Estimated by a model fitted to DFT

[estimated r2SCAN+rVV10] α-Th (100) with a cubic NdSe (100) overlayer: W_sep = 1.34 J/m^2
[estimated r2SCAN+rVV10] P63/mmc TiSe(10-10) on Fm-3m SrTe(100) (remark: this method failed a lab check: work of separation): W_sep = 0.32 J/m^2